SrYNaCl6 (space group P-31c, No. 163); ML-r2SCAN+rVV10; hole effective mass in the ab plane: 10 m₀
Fr2CsThOF5 (space group I4mm, No. 107); ML-r²SCAN; hole effective mass in the ab plane: 4 m₀
PH4TcO4 (space group I41/a, No. 88); ML-r2SCAN+rVV10; hole effective mass in the ab plane: 17 m₀
FrNbN2 (space group I-42d, No. 122); ML-r²SCAN; hole effective mass in the ab plane: 1.0 m₀
Cs3Tb2Br9 (space group R-3c, No. 167); ML-r2SCAN+rVV10; hole effective mass in the ab plane: 2.1 m₀
CsHBr2 (space group I4/mcm, No. 140); ML-r2SCAN+rVV10; hole effective mass in the ab plane: 2.1 m₀
Tl3Cu2CdF9 (space group I41/a, No. 88); ML-r²SCAN; hole effective mass in the ab plane: 4 m₀
Cs2KAlCl6 (space group P-3m1, No. 164); ML-r2SCAN+rVV10; hole effective mass in the ab plane: 3 m₀
Ag2GaAlSe4 (space group I-4, No. 82); ML-r2SCAN+rVV10; hole effective mass in the ab plane: 1.0 m₀
Hg5Cr3Se12H (space group P63); ML-r2SCAN+U; hole effective mass in the ab plane: 2.9 m₀
SrBiSe2F (space group P4/nmm, No. 129); ML-r²SCAN; hole effective mass in the ab plane: 0.15 m₀
Ta3SI4Cl3 (space group P3m1, No. 156); ML-r2SCAN+rVV10; hole effective mass in the ab plane: 8 m₀
Rb4BeSb2 (space group R-3m, No. 166); ML-r2SCAN+rVV10; hole effective mass in the ab plane: 3.0 m₀
YZn3P3 (space group P63/mmc); ML-r²SCAN; hole effective mass in the ab plane: 0.4 m₀
TlCaIrF6 (space group P-31c); ML-r²SCAN; hole effective mass in the ab plane: 19 m₀
RuSnSeS3 (space group P3m1); ML-r2SCAN+rVV10; hole effective mass in the ab plane: 1.5 m₀
Ba2YO3Br (space group P4/nmm); ML-r²SCAN; hole effective mass in the ab plane: 1.3 m₀
RaVIO6 (space group P312, No. 149); ML-r²SCAN; hole effective mass in the ab plane: 2.6 m₀
NaLiTcCl6 (space group P-31c); ML-r2SCAN+rVV10; hole effective mass in the ab plane: 7 m₀
RbPaCl6 (space group R-3m, No. 166); ML-r2SCAN+rVV10; hole effective mass in the ab plane: 2.5 m₀
Zn2As2Se6 (space group R-3); ML-r2SCAN+rVV10; hole effective mass in the ab plane: 0.6 m₀
CaTl2TiSe6 (space group R3); ML-r²SCAN; hole effective mass in the ab plane: 0.9 m₀
Al(N3)3 (space group I-4, No. 82); ML-r²SCAN; hole effective mass in the ab plane: 10 m₀
CsLiTiCl6 (space group P-31m); ML-r2SCAN+rVV10; hole effective mass in the ab plane: 7 m₀
Tl3Mg2CaF9 (space group P-3m1); ML-r²SCAN; hole effective mass in the ab plane: 2.2 m₀
Rb2SbCl5 (space group I4mm); ML-r2SCAN+rVV10; hole effective mass in the ab plane: 2.6 m₀
ordered K0.75Na0.25I (space group I4/mmm, No. 139); ML-r2SCAN+rVV10; hole effective mass in the ab plane: 1.8 m₀
Sr3Pd2O6 (space group R-3c, No. 167); ML-r2SCAN+U; hole effective mass in the ab plane: 8 m₀
CaCrTeO6 (space group P-31c, No. 163); ML-r²SCAN; hole effective mass in the ab plane: 7 m₀
In2H2Br3Cl (space group P3m1); ML-r2SCAN+rVV10; hole effective mass in the ab plane: 2.6 m₀
MgIn2PtO6 (space group R3); ML-r²SCAN; hole effective mass in the ab plane: 3.1 m₀
Ru2V(PO4)3 (space group R-3c, No. 167); ML-r2SCAN+U; hole effective mass in the ab plane: 8 m₀